At the ML-r2SCAN, quasi-harmonic to first order level, LiMnO$_7$P$_2$ [C2] shows an average linear CTE at 300 K (r2SCAN) of 8 10⁻⁶/K.
At the ML-PBEsol level, O$_5$RbSbTi [R3] shows a shear modulus of 45 GPa.
According to ML-r2SCAN+rVV10 with HSE06 band edges, Fm-3m Pt(111) on Cm AlGa3N4(010) [wurtzite (11-20)] (remark: this method failed a lab check) has a Schottky barrier Φ$_n$ of 1.8 eV.
According to ML-r2SCAN, MnPSc [Pnma] has a bulk modulus B$_0$ of 107 GPa.
At the ML-r2SCAN with HSE06 band edges level, Be on Ge's site in Sr5GeP2 [C2/c] (in the growth that favours it most) (remark: further charges may be stable) shows a formation energy ΔE$_f$ with the Fermi level at the center of the bandgap of 1.7 eV.
At the ML-r2SCAN level, the (111) surface of CaLa3Zn2 [Pmc21] shows a work function Φ of 2.8 eV.
According to ML-r2SCAN+rVV10 with HSE06 band edges, interstitial sulfur in HfLa$_4$S$_{10}$Ti [C2/m] (remark: further charges may be stable) has a (+/0) CTL above the VBM of 0.5 eV.
According to ML-r2SCAN, the (130) surface plane of HgOTi$_2$ [Cmcm] has a surface energy γ of 1.2 J m⁻².